Values estimated by a neural network for known or invented materials.

ML-DFT-r2SCAN gives Ba18InSn2Au6 in Immm an ε2^inter(2 eV) of 11.

ML-DFT-r2SCAN predicts that V4As2W3CN3O in P-3m1 has an ε2^inter(2 eV) of 22.

ML-DFT-r2SCAN gives niobium iridium sulfide (NbIr₅S₈) in F4̄3m, No. 216 an ε2^inter(2 eV) of 10.

ML-DFT-r2SCAN gives ZnCdAl14 in Amm2 an ε2^inter(2 eV) of 20.

ML-DFT-r2SCAN gives YTaAt₃ in P2₁/m, No. 11 an ε2^inter(2 eV) of 4.5.

ML-DFT-r2SCAN predicts that zirconium scandium antimonide (Zr₆ScSb₂) in P6̄2m, No. 189 has an ε2^inter(2 eV) of 21.

ML-DFT-r2SCAN predicts that Y2PtAl3 in P63/mmc has an ε2^inter(2 eV) of 19.

ML-DFT-r2SCAN predicts that the W-Ni-Cu compound WNi₅Cu₂ in I4/mmm, No. 139 has an ε2^inter(2 eV) of 36.

ML-DFT-r2SCAN gives Ca2Mg6In3 in P-62m an ε2^inter(2 eV) of 16.

ML-DFT-r2SCAN gives Zn2BIn2 in I41/amd an ε2^inter(2 eV) of 27.

ML-DFT-r2SCAN gives the La-Ni-Al compound La₃Ni₈Al in R3m, No. 160 an ε2^inter(2 eV) of 24.

ML-DFT-r2SCAN predicts that GaCrN2 in I-42d has an ε2^inter(2 eV) of 4.4.

ML-DFT-r2SCAN gives Hf3IrCu2Zn3 in P-62m an ε2^inter(2 eV) of 19.

ML-DFT-r2SCAN predicts that the Sr-Ta-Al-Rh compound Sr₅Ta₂Al₃Rh₁₀ in Pnma, No. 62 has an ε2^inter(2 eV) of 17.

ML-DFT-r2SCAN predicts that Mn11Sb4P4 in P2/m has an ε2^inter(2 eV) of 18.

ML-DFT-r2SCAN gives the Ca-Co-Hg compound Ca₃₁Co₇Hg₂ in Immm, No. 71 an ε2^inter(2 eV) of 10.